Approximate values from a learned model:

We ran ML-r2SCAN+rVV10 on cubic Fr$_2$KHoI$_6$ in Fm$\bar{3}$m (remark: 4f levels left out) and found that its estimated band gap E$_g$ is 3.88 eV.
When monoclinic SrBe$_2$B in C2/m is calculated with ML-r2SCAN+rVV10, the estimated band gap E$_g$ is 0.00 eV.
When rhombohedral Zr$_{12}$Ta$_{10}$Sb$_3$As$_3$N$_{12}$ in R3m is calculated with ML-r²SCAN, the estimated band gap E$_g$ is 0.00 eV.
We ran ML-r2SCAN+rVV10 on Rb10Zn5Si2Sn3Se8S12 in Fddd and found that its estimated band gap E$_g$ is 2.38 eV.
When orthorhombic Al$_8$CuPd$_5$Au$_3$ in Cmmm is calculated with ML-r²SCAN, the estimated band gap E$_g$ is 0.00 eV.
We ran ML-r²SCAN on trigonal ZnAg$_2$Se$_2$ in P$\bar{3}$m1 and found that its estimated band gap E$_g$ is 0.08 eV.
When orthorhombic CsGdF$_4$ in Cmcm is calculated with ML-rev-vdW-DF2, the estimated band gap E$_g$ is 5.20 eV.
We ran ML-r²SCAN on trigonal NbCuSi$_2$ in P$\bar{3}$m1 and found that its estimated band gap E$_g$ is 0.00 eV.
When TlHgIF2 in P21/m is calculated with ML-r2SCAN+rVV10, the estimated band gap E$_g$ is 1.79 eV.
When rhombohedral Sr$_2$NiRh$_3$ in R$\bar{3}$m is calculated with ML-r²SCAN, the estimated band gap E$_g$ is 0.00 eV.
We ran ML-r2SCAN+rVV10 on triclinic Hg$_4$As$_2$Se in P$\bar{1}$ and found that its estimated band gap E$_g$ is 0.00 eV.
We ran ML-r2SCAN+rVV10 on orthorhombic TlHgAsS$_3$ in Cmce and found that its estimated band gap E$_g$ is 1.61 eV.
We ran ML-r²SCAN on Mg3HfNa8H in Amm2 and found that its estimated band gap E$_g$ is 0.00 eV.
We ran ML-r2SCAN+rVV10 on rhombohedral Bi$_4$SbAs$_2$Te in R3m and found that its estimated band gap E$_g$ is 0.00 eV.
We ran ML-r²SCAN on tetragonal MoRh$_4$ in I4/m and found that its estimated band gap E$_g$ is 0.00 eV.
When orthorhombic CaPbCdSnTe$_4$ in Pmmm is calculated with ML-r2SCAN+rVV10, the estimated band gap E$_g$ is 0.00 eV.